These calculated values have been blurred a little, so none is exact

{"formula": "HfO2", "sg": "Pca21", "case": "Zr on Hf's site next to a vacancy of O", "xc": "approximate hybrid DFT (HSE06)", "(-1/-2) defect level above the top of the valence band [eV]": 5.49}